Machine-learning estimates, not calculations

Diffusion of interstitial Ti in 3C-silicon carbide (F-43m, #216) (q = +2) was studied in ML-estimated HSE, where its migration barrier equals 2.51 eV.